At the ML-r²SCAN level, ZrTiNbN4 (space group Amm2) shows a room-temperature resistivity of 75 μΩ cm. At the ML-RPBE level, the (10-1) surface of BaP2SnAs (space group P21/m) shows a S adsorption energy (RPBE) of -0.6 eV. According to ML-r²SCAN, Nb/Ti site exchange in Ti2NbSi (space group P42/n) (charge: 0) has a defect formation energy E_form of a closely spaced antisite pair of 0.6 eV. At the ML model of a learned potential level, melt-quenched amorphous La0.66Si0.34O0.888N0.521 shows a ρ_mass of 5.4 g/cc.